Machine-learning estimates, not calculations

Im-3m Na(100) on P213 CoSi(110) by ML-predicted r2SCAN+rVV10 → work of separation 1.51 J/m^2